{"compound": "Ti7Mn3CuSe3O2", "space_group": "P1", "method": "ML-r2SCAN", "plasma frequency ωp [eV]": 1.6}
{"compound": "SrZrTiIr2", "space_group": "I-4m2", "method": "ML-r2SCAN", "plasma frequency ωp [eV]": 3.1}
{"compound": "Na3LaSb4O12", "space_group": "Im-3", "method": "ML-r2SCAN", "Drude plasma frequency calculated with r2SCAN [eV]": 3.1}
{"compound": "ordered Ta0.9375Nb0.0625", "space_group": "P4/mmm", "method": "ML-r2SCAN", "plasma frequency ωp [eV]": 7.8}
{"compound": "Y3Hf10Sc2AlN14", "space_group": "P6_3/mmc", "method": "ML-r2SCAN", "Drude plasma frequency calculated with r2SCAN [eV]": 3.3}
{"compound": "Ca5Ni3", "space_group": "I4/mcm", "method": "ML-r2SCAN", "plasma frequency ωp [eV]": 2.3}
{"compound": "CaMgAuGa2", "space_group": "I-4m2", "method": "ML-r2SCAN", "plasma frequency ωp [eV]": 5.8}
{"compound": "BaMnSb2", "space_group": "I4/mmm", "method": "ML-r2SCAN+rVV10", "plasma frequency ωp [eV]": 3.3}
{"compound": "Ba2Ni4Ga3Sb", "space_group": "P-4m2", "method": "ML-r2SCAN", "plasma frequency ωp [eV]": 3.6}
{"compound": "Zr2ScCo3", "space_group": "P63/mmc", "method": "ML-r2SCAN", "plasma frequency ωp [eV]": 2.5}
{"compound": "NaBaSn", "space_group": "Pnma", "method": "ML-r2SCAN", "plasma frequency ωp [eV]": 1.7}
{"compound": "Ga3Cu10Se7", "space_group": "P3", "method": "ML-r2SCAN+rVV10", "plasma frequency ωp [eV]": 1.9}
{"compound": "Ba3Zn2In2", "space_group": "C2/m", "method": "ML-r2SCAN", "plasma frequency ωp [eV]": 2.6}
{"compound": "Ca3Ni2P2", "space_group": "Pbcm", "method": "ML-r2SCAN", "plasma frequency ωp [eV]": 1.5}
{"compound": "Tl2RaBi3O9", "space_group": "Fm-3m", "method": "ML-r2SCAN+rVV10, from the Fermi surface", "mean intraband plasma frequency [eV]": 2.6}
{"compound": "TaV5Si2", "space_group": "P-4m2", "method": "ML-r2SCAN, from the Fermi surface", "mean intraband plasma frequency [eV]": 3.0}